| formula | space group | system | theory | remark | result |
|---|---|---|---|---|---|
| C13H12Cl2N4OS | P-1 | Pm substitutional on N | ML-HSE06 | further charges may be stable; 4f levels left out | transition level above valence band (+1/0) 1.36 eV |
| I4/mmm Sr4As2O(001)/Fd-3m C(110) | - | - | ML-r2SCAN+rVV10 with HSE06 band edges | - | valence offset (film less substrate) 0.97 eV |
| Ag5MnSe5 | C2/m | - | ML-r2SCAN+rVV10 | - | mean linear thermal expansion at 300 K 17.4 ppm/K |
| Pb2CaO2Br2 | C2/m | at 300 kelvin | ML-r2SCAN+rVV10 | - | isotopically pure lattice thermal conductivity 2.17 W/(m K) |
| amorphous Al-Si-Co (30 at.% Si and 4 at.% Co, balance Al) | - | - | ML-r2SCAN | a learned potential made the glass | density 3.39 g/cm³ |
| ordered Hg0.25Mg0.75Te | P-43m | - | ML-r2SCAN+rVV10 | - | mean linear thermal expansion at 300 K 4.8 ppm/K |
| P63/mmc MoS2(0001)/R-3m RbLaO2(10-14) | - | - | ML-r2SCAN+rVV10 with HSE06 band edges | - | valence offset (film less substrate) -0.18 eV |
| SiSeS | Cmmm | Al substitutional on Si | ML-HSE06 | further charges may be stable | transition level above valence band (0/-1) 0.71 eV |
| F-43m AlP(110) on top of Fd-3m Ge(110) | - | - | ML-r2SCAN+rVV10 | this method failed a lab check | work of separation 2.15 J/m² |
| Pm-3m FeCo(110) on top of Fm-3m SrO(100) | - | - | ML-r2SCAN+rVV10 with HSE06 band edges | this method failed a lab check | electron barrier 1.91 eV |
| Mn3TiO8 | R-3m | - | ML-r2SCAN+U | - | bulk modulus 81 GPa |
| Ba3Ga3Ge2NbO14 | P321 | - | ML-r2SCAN | - | electronic permittivity 3.55 |
| Sr2MnTe4 | Ama2 | (100) surface | ML-r2SCAN | - | surface energy 0.30 J/m2 |
| amorphous hafnium tellurium zirconium aluminum oxide (Te/(Hf+Te+Zr+Al) = 0.35, Zr/(Hf+Te+Zr+Al) = 0.21, Al/(Hf+Te+Zr+Al) = 0.07) | - | - | ML-r2SCAN+rVV10 | a learned potential made the glass | formation energy -2.74 eV/atom |
| CB7N9 | P21/c | - | ML-r2SCAN+rVV10 | - | hole mass 1.55 m_e |
| SrPdPtO6 | P312 | - | ML-HSE06 | without LO-TO splitting | highest zone-center phonon frequency 670 cm-1 |
| Mn3FeSn2(VO4)6 | P1 | - | ML-HSE06 | - | predicted band gap 1.44 eV |
| C10H9BrRu | P21/m | - | ML-r2SCAN+rVV10 | - | mean lattice thermal conductivity with one isotope of each element at 300 K by the Boltzmann equation in r2SCAN 1.78 W/(m K) |
| Zn3Re4O17 | P-3m1 | O migration by the vacancy mechanism, charge: 1, path: the easiest | ML-HSE06 on a learned potential's paths | - | migration barrier 0.92 eV |
| Ta4AlB10 | P6/mmm | - | ML-r2SCAN | - | plasma frequency 5.92 eV |
| Tl2Sr(SeO4)2 | R-3m | N substitutional on O, at the defect's most favorable μ limit | ML-r2SCAN with HSE06 band edges | further charges may be stable | formation energy with Fermi level in mid gap 3.92 eV |
| Ba0.5Ca0.5SnO3–PbTi0.25Ge0.75O3 heterointerface, coherently strained to (001)-oriented SrZr0.5Hf0.5O3 | - | - | an ML model of a dielectric-dependent hybrid + SOC | this method failed a lab check | electron barrier from the first layer into the second 0.04 eV |
| In3Te4 | P-3m1 | - | ML-r2SCAN+rVV10 | - | bulk modulus 25.3 GPa |
| HfSn7O8(SO4)8 | P-1 | - | ML-r2SCAN | - | electronic permittivity 2.80 |